At the ML-r²SCAN level, monoclinic Ga11MgO24Ta3 (Cm, no. 8) (remark: without LO-TO splitting) shows a highest zone-center phonon frequency of 844 cm-1.